Predictions of a model fitted to DFT for materials that may not exist:

* amorphous Zn64Si25W11 oxide: ML-r²SCAN+rVV10 (remark: a learned potential made the glass) Young's modulus 75 GPa
* VPd3–AlAs(001) interface: ML-r²SCAN interface energy 0.21 J/m²
* hexagonal Y2LiPdGe2 in P-6m2, #187: ML-r²SCAN bulk modulus 82 GPa
* orthorhombic ScZr6VGe16 in Cmm2, #35: ML-r²SCAN shear modulus 79 GPa
* Zn(0001) on La2SiO5(100) (X1 oxyorthosilicate structure): ML-r²SCAN+rVV10 with HSE06 band edges electron barrier 2.53 eV
* orthorhombic Y2ZrN2 in Immm, #71, (011) facet: ML-r²SCAN+rVV10 work function 3.15 eV
* orthorhombic Zr2Se(010)/orthorhombic Bi2SiO5(110): ML-r²SCAN+rVV10 with HSE06 band edges (remark: this method failed a lab check) electron barrier 0.62 eV
* CuAu(101) bonded to Sr-terminated orthorhombic perovskite-structured SrHfO3(010): ML-r²SCAN+rVV10 with HSE06 band edges electron barrier 3.04 eV
* Ir4As5 in P-4c2, (112) surface: ML-r²SCAN+rVV10 surface energy 1.52 J/m²
* a-HfSiOxNy (Hf:Si = 65:35, O:N = 61:39): ML-r²SCAN with HSE06's shift (remark: a learned potential made the glass; this method failed a lab check) estimated Tauc gap 3.85 eV
* orthorhombic Cu2CdPSe4 in Pmn21, #31: ML-r²SCAN+rVV10, quasi-harmonic to first order mean linear thermal expansion at 300 K by r2SCAN 10.8 10⁻⁶/K
* FeCoAl2 in P21, (100) surface: ML-RPBE adsorption energy of CH3 by RPBE 0.68 eV